Q: What does ML-r2SCAN+rVV10 give for Sn0.46Zn0.38In0.16O1.54 glass (remark: a learned potential made the glass)?
A: The mass per unit volume is 6.4 g/cm³.

Q: What does ML-r2SCAN+rVV10 give for Cd(0001) on Ta-ended TaB2(0001) (aluminium diboride structure) (remark: this method failed a lab check)?
A: The work of separation is 2.9 J/m².

Q: What does ML-DFT-r2SCAN give for amorphous Ta69Zr15Al10Si6 oxide (remark: a learned potential made the glass)?
A: The static relative permittivity is 16.

Task: estimate the ML-r2SCAN+rVV10 result for WOS (P-6m2).
Answer: mean linear CTE at room temperature 6 ppm/°C

Q: What does ML-DFT-r2SCAN give for the (31-1) surface of Fe4RhPd5 (C2/m)?
A: The work function φ is 4.7 eV.

Task: estimate the ML-DFT-r2SCAN result for Zr2Si on InAlAs2(110).
Answer: areal energy density of the interface 0.5 J/m²

Q: What does ML-r2SCAN+rVV10 give for Ba5Sb4 (P42/mnm)?
A: The average electron effective mass is 1.3 mₑ.

Q: What does ML-DFT-r2SCAN give for the PdMg/HfO2 interface (remark: a learned potential made the glass; this method failed a lab check)?
A: The effective metal work function is 3.6 eV.

Task: estimate the ML-r2SCAN+rVV10 with HSE06 band edges result for cubic LaPd3(111) on trigonal CaI2(0001) (remark: this method failed a lab check).
Answer: n-type Schottky barrier 0.7 eV

Q: What does ML-HSE06 + SOC give for the interface of GaN with In0.3125Al0.4375Ga0.25N, (0001) orientation, at the in-plane lattice constant of AlN (remark: this method failed a lab check)?
A: The valence band offset of GaN with respect to In0.3125Al0.4375Ga0.25N is -0.2 eV.

Task: estimate the ML-DFT-r2SCAN result for a dilute As solute in Ag (P63/mmc).
Answer: solution energy relative to the elemental solute 0.3 eV

Task: estimate the ML-r2SCAN+rVV10 with HSE06 band edges result for Ce(001)/Ta2O5(100) (B-type pentoxide structure).
Answer: n-type Schottky barrier 0.6 eV

Task: estimate the ML-DFT-HSE06 result for Bi2Ag3NaK2F12 (P-1).
Answer: predicted energy band gap 4.6 eV

Q: What does ML-r2SCAN+rVV10 with HSE06 band edges give for Ta(110)/ZnO(11−20) (wurtzite structure)?
A: The n-type Schottky barrier is -0.3 eV.

Q: What does ML-DFT-r2SCAN give for Pd5Ir2Sn3ZrMg2 (P4/mmm)?
A: The free-carrier plasma frequency is 4.3 eV.

Q: What does ML-DFT-r2SCAN give for an amorphous SiO2/HfO2 stack with an oxide layer whose cations are 75% praseodymium and 25% scandium (remark: a learned potential made the glass; this method failed a lab check; the HfO2 is largely crystalline)?
A: The threshold voltage shift ΔVth is -0.52 V.

Q: What does ML-r2SCAN with HSE06 band edges give for Ta_Al in AlF3 (R-3c) (remark: further charges may be stable)?
A: The (0/−1) defect level above the top of the valence band is 9.1 eV.

Q: What does ML-DFT-r2SCAN give for Zr7SiO16 (P1)?
A: The r2SCAN-calculated ε_inf is 4.7.

Q: What does ML-DFT-r2SCAN give for NbPtLaO6 (P2_1/c)?
A: The mh* is 3 mₑ.

Q: What does ML-r2SCAN+D3 give for S60Sb23Se17 glass (remark: a learned potential made the glass)?
A: The predicted E_gap (excl. tail states) is 1.3 eV.

Task: estimate the ML-DFT-HSE06 result for amorphous Si13Se87 (remark: a learned potential made the glass).
Answer: predicted E_gap (excl. tail states) 2.4 eV

Task: estimate the ML-r2SCAN on a learned potential's paths result for Sn vacancy migration in Sn3NiSr2 (Pmm2) (path: the easiest).
Answer: migration energy 0.6 eV

Q: What does ML-DFT-r2SCAN give for Y4Al12Ga4As5N15 (P21)?
A: The predicted energy band gap is 1.7 eV.

Task: estimate the ML-DFT-HSE06 result for S on Bi's site in La3Au3Bi4 (I-43d) (remark: further charges may be stable).
Answer: (+1/0) defect level above the top of the valence band 0.7 eV